Estimates, from a fitted model

Each compound, then its ML-estimated bulk modulus B [GPa]
Nd₂Sn₀.₅Si₁.₅O₇ | 140
Ca1 Cu2 O8 Sr2 Tl2 | 120
Sr₀.₇₅Ba₀.₂₅CeO₃ | 110
Ir5 Si6 | 220
CdTeO4 | 120
Bi2 Cl1 Te1 | 40
Br2 Mg1 O6 (P2₁) | 21
As4 Cl1 H4 N1 O6 | 25
Ba₀.₉₈Fe₀.₀₂O | 76
Be1 Ga2 O4 | 210
Ca₀.₀₀₇Zn₀.₉₆Pb₀.₀₀₃Cu₀.₀₃CO₃ | 120
Eu3 Na1 O4 | 100
Pd3 Te2 | 110
Mg₃Sb₁.₄₉₂₅Bi₀.₄₅₇₇Pb₀.₀₃₉₈Te₀.₀₁ | 42
R-3m K₀.₃₄Na₁.₆₆MgC₂O₆ | 63
ZnSi(OH)6 | 43
Ba2 O8 Pr1 Zn4 | 110
Cr1 Mg3 O16 Pb1 S3 | 59
Mg1 Se8 V3 Zn2 | 69
Ga6 P1 | 59
AuS (gold monosulfide) | 35
NdMg₀.₁₁₃Al₁.₀₁₇Ge₀.₈₈ | 80
Co3 P1 | 200
Ca1 H3 K1 | 26